Estimates for ideal, clean interfaces

crystal & method & remark & work of separation [J/m²] \\
\hline
P6$_{3}$/mmc Ti$_{2}$InN(0001) on top of Fm$\bar{3}$m indium monotelluride (100) & ML-predicted r²SCAN+rVV10 & - & 2.8 \\
C2/m tantalum diarsenide (20$\bar{1}$) on top of P6$_{3}$/mmc lutetium(10$\bar{1}$0) & ML-predicted r²SCAN+rVV10 & - & 3.21 \\
I$\bar{4}$ CZTS(100) on top of Ibam silicon disulfide (010) & ML-predicted r²SCAN+rVV10 & - & 0.21 \\
Pnma IrGe(001) on top of I$\bar{4}$2d silver aluminum telluride (110) & ML-predicted r²SCAN+rVV10 & this method failed a lab check: work of separation & 1.08 \\
V-ended A15-type trivanadium silicide (001)/ruthenium(0001) interface & ML-predicted r²SCAN+rVV10 & this method has passed no lab check, and failed one on pairs that react & 5.11 \\
Fm$\bar{3}$m yttrium phosphide (100) on top of P6$_{3}$/mmc zinc(0001) & ML-predicted r²SCAN+rVV10 & - & 1.06 \\
Im$\bar{3}$m sodium(110) on top of P312 SrGeTeO$_{6}$(11$\bar{2}$0) & ML-predicted r²SCAN+rVV10 & this method failed a lab check: work of separation & 2.27 \\
P6$_{3}$/mmc rhenium(0001) on top of Fd$\bar{3}$m lutetium titanate (110) & ML-predicted r²SCAN+rVV10 & this method failed a lab check: work of separation & 1.19 \\
I$\bar{4}$2d silver indium selenide (101) on top of R$\bar{3}$ ZnPtF$_{6}$(01$\bar{1}$2) & ML-predicted r²SCAN+rVV10 & - & 0.44 \\
R32 Ni3S2(21-31) on P21/m In6S7(001) & ML-predicted r²SCAN+rVV10 & this method failed a lab check: work of separation & 0.74 \\
I4/mmm diplatinum silicide (101) on top of P6$_{3}$/mmc Nb$_{2}$AlC(0001) & ML-predicted r²SCAN+rVV10 & - & 4.26 \\
Pmmn RuB2(100) on Fm-3m Rh(111) & ML-predicted r²SCAN+rVV10 & - & 4.62 \\